# Properties predicted by machine learning for real and hypothetical materials

ML-r2SCAN+rVV10 predicts that non-crystalline (HfO$_{2}$)$_{0.52}$(SiO$_{2}$)$_{0.29}$(TiO$_{2}$)$_{0.19}$ (remark: a learned potential made the glass) has an E of 111 GPa.
ML-r2SCAN meta-GGA predicts that the (101) surface of K6Li8Zr3ZnS14 [C2/m] has a surface energy σ of 0.39 J/m^2.
ML-HSE06 hybrid DFT predicts that interstitial O in Zn2OSe [I-42d] (remark: further charges may be stable) has a (+/0) donor level above the valence band of 0.38 eV.
ML-r2SCANh gives YGeTe$_{3}$ [P-31m] (remark: without LO-TO splitting) an ω$_{max}$(Γ) of 281 cm-1.
ML-r2SCAN meta-GGA gives TaPt7 [Im-3m] an electrical resistivity at 300 K of 23.1 uOhm cm.
ML-DFT (PBEsol) gives La$_{9}$Zr$_{2}$Sn$_{3}$O$_{7}$ [Immm] a G-modulus of 40.2 GPa.
ML-HSE06 hybrid DFT predicts that Ba$_{2}$S$_{3}$ [P2$_{1}$/c] has a clamped-ion dielectric permittivity ε(∞) of 4.71.
ML-r2SCAN meta-GGA predicts that a-Cu$_{31}$Fe$_{27}$Zr$_{21}$P$_{21}$ (remark: a learned potential made the glass; the modulus is about 15% above a fully relaxed glass's) has an E of 119 GPa.
ML-r2SCAN with HSE06 band edges gives ScNiGa2 on ZnO(0001) (remark: this method failed a lab check) a φ$_{Bn}$ of -0.84 eV.
ML-r2SCAN+rVV10 predicts that SrPm2F8 [C2/m] (remark: 4f levels left out) has a predicted E$_{gap}$ of 7.59 eV.
ML-r2SCAN meta-GGA predicts that SrMg2Ga9 [R-3m] has a Drude plasma energy ħΩ_p of 5.79 eV.
ML-r2SCAN+rVV10 with HSE06 band edges predicts that I4/mmm TaNi2(001) on R-3m LaCuO2(01-12) (remark: this method failed a lab check) has a φ$_{Bn}$ of 1.56 eV.
ML-r2SCAN meta-GGA gives La$_{3}$FeS$_{6}$ [Cmc2$_{1}$] a G-modulus of 22.4 GPa.
ML-r2SCAN+rVV10 gives non-crystalline 47.1Na$_{2}$O·52.9ZnO (remark: a learned potential made the glass) a per-atom formation energy of -1.60 eV/atom.
ML-r2SCAN meta-GGA gives crystalline Pd3MoN4 on amorphous ZrO2 (remark: a learned potential made the glass; this method failed a lab check) a Φ$_{m}$,eff of 4.35 eV.
ML-r2SCAN+rVV10 gives Li2Ge2O4(OH)4 [P21/c] an electron effective mass m* of 0.54 mₑ.
ML-r2SCAN+rVV10 gives MgIn2SiN4 [I-42m] a r2SCAN-BTE orientationally averaged lattice thermal conductivity at 300 K in the isotopically pure limit of 49 W/m-K.
ML-r2SCAN+rVV10 with HSE06 band edges predicts that trigonal SiO$_{2}$(10-11) with a tetragonal BiOI(001) overlayer, fit 3 has a valence band offset of the film with respect to the substrate of 2.49 eV.
ML-r2SCAN+rVV10 with HSE06 band edges gives a Cr(110) coating on Pb-terminated tetragonal perovskite-structured PbTiO$_{3}$(100) a φ$_{Bn}$ of 0.63 eV.
ML-r2SCAN meta-GGA predicts that Hf$_{3}$Tl/amorphous ZrO$_{2}$ (remark: a learned potential made the glass; this method failed a lab check) has a Φ$_{m}$,eff of 3.71 eV.
ML-r2SCAN meta-GGA predicts that La2ScAg3Sn4 [P-4m2] has a formation energy from the elements of -0.56 eV/atom.
ML-r2SCAN meta-GGA predicts that the (11-20) surface of Hf3S3Ga2 [R32] has a surface energy σ of 0.85 J/m^2.
ML-r2SCAN meta-GGA gives Zr2Ni on InGaP2(001) an energy per unit interface area of -1.18 J/m^2.
ML-r2SCAN with HSE06 band edges gives an O interstitial in C$_{4}$H$_{4}$CuN$_{4}$O$_{6}$ [Pmna] (remark: further charges may be stable) a (0/−) acceptor level above the valence band of 2.41 eV.
ML-r2SCAN+rVV10 with HSE06 band edges predicts that the trigonal Ta$_{2}$C(0001)/rhombohedral RbSmS$_{2}$(0001) interface (remark: this method failed a lab check; 4f levels left out) has a φ$_{Bn}$ of 2.89 eV.
ML-HSE06 hybrid DFT gives HoAgS2 [P3m1] (remark: 4f levels left out) a predicted E$_{gap}$ of 2.95 eV.
ML-r2SCAN meta-GGA gives TaTiNb$_{6}$Re$_{2}$W$_{6}$ [Amm2] a G-modulus of 95 GPa.
ML-r2SCAN meta-GGA predicts that non-crystalline 54.1SnO$_{2}$·17.6In$_{2}$O$_{3}$·28.2SiO$_{2}$ (remark: a learned potential made the glass) has an ε$_{s}$ of 12.3.
ML-r2SCAN+U predicts that Mg$_{3}$MnO$_{4}$ [I4/mmm] has a bulk elastic modulus of 165 GPa.
ML-r2SCAN+rVV10 predicts that the (10-14) surface of ZnBi2SnO6 [R3] has a surface energy σ of 1.07 J/m^2.
ML-r2SCAN+rVV10 with HSE06 band edges gives WSi$_{2}$N$_{4}$ monolayer on a NbSe$_{2}$ electrode (remark: this method failed a lab check) a φ$_{Bn}$ of 2.36 eV.
ML-HSE06 hybrid DFT predicts that RbK2Ag3Sb2 [#166] has a predicted E$_{gap}$ of 1.59 eV.